{"compound": "AgK5P2", "space_group": "No. 12", "system": "neutral vacant Ag site, under silver-rich conditions", "method": "ML-r2SCAN+rVV10", "formation energy [eV]": 1.31}
{"compound": "Ba12C4O25Ru3Ti18", "space_group": "No. 42", "system": "neutral vacant O site, under oxygen-rich conditions", "method": "ML-DFT (r2SCAN)", "formation energy [eV]": 6.01}